| compound | space group | system | functional | remark | result |
|---|---|---|---|---|---|
| praseodymium orthotantalate | #13 | - | ML-r²SCAN | - | static dielectric constant κ 15.7 |
| Gd2ZnPtS6(10-1) | #14 | - | ML-r²SCAN | - | E_surf 0.72 J/m2 |
| SrMnN2 | #2 | Co_Sr | ML-r2SCAN with HSE06 band edges | further charges may be stable | (0/-) charge transition level above the VBM 0.93 eV |
| Sc3V14Rh3C16 | #87 | - | ML-r²SCAN | - | estimated band gap 0.00 eV |